Approximate values: calculated results with some random noise added.

Question: For the copper interstitial defect at the interface formed by Si0.5Ge0.5 on the (111) face of silicon (areal density 1.95 × 10¹⁴ cm⁻²) (remark: another sort of site lies lower; the alloy is an ordered stand-in), what is the energy to move the dopant from the silicon interior to the Si0.5Ge0.5 interior in approximate HSE06? Answer: 0.08 eV.
Question: For carbon substituted for nitrogen at the interface of Al0.25Ga0.75N grown on GaN(0001) (areal density 2.85 × 10¹⁴ cm⁻²), what is the dopant energy in bulk Al0.25Ga0.75N relative to bulk GaN in approximate HSE06? Answer: about 0.32 eV.
The value we adopt for the approximate r2SCAN dopant energy in bulk In0.5Ga0.5P relative to bulk GaAs of tin substituted for gallium or indium at the interface between In0.5Ga0.5P and the GaAs(001) substrate (areal density 1.56 × 10¹⁴ cm⁻²) is 0.1 eV.
The table lists the approximate r2SCAN partition energy ΔE_part (in Ge relative to in Si) for Li as an interstitial at the interface of Ge on Si(001) (1.69×10¹⁴ per cm²) as about 0.04 eV.
Question: For O in place of As at the interface of AlAs on GaAs(001) (1.56×10¹⁴ per cm²) (remark: a nearly equal site gives another shift), what is the dopant energy in bulk AlAs relative to bulk GaAs in approximate r2SCAN? Answer: about -1.1 eV.
In approximate r2SCAN, the energy to move the dopant from the germanium interior to the GaAs interior associated with the lithium interstitial defect at the interface formed by GaAs on the (001) face of germanium (areal density 1.55 × 10¹⁴ cm⁻²) is 0.2 eV.
For beryllium substituted for aluminum or indium at the interface between In0.5Al0.5As and the InP(001) substrate (areal density 1.43 × 10¹⁴ cm⁻²), we find the approximate HSE06 dopant energy in bulk In0.5Al0.5As relative to bulk InP to be about -0.19 eV.
